Within ML-r²SCAN and HSE06, Rb$_2$K$_5$O$_2$Br$_3$ (I4/mmm) is found to have a static permittivity of 9.4.
Within ML-r²SCAN and r²SCAN+rVV10, GaVSe$_4$ (P$\bar{4}$2c) is found to have a static permittivity of 9.4.
Within ML-r²SCAN and r²SCAN+rVV10, ordered Ga$_{0.2}$In$_{0.8}$Sb (Imm2) is found to have a static permittivity of 17.3.
Cs3Sr2Co4P3O16 (P-1) was studied in ML-r²SCAN+U and HSE06, where its static permittivity equals 8.0.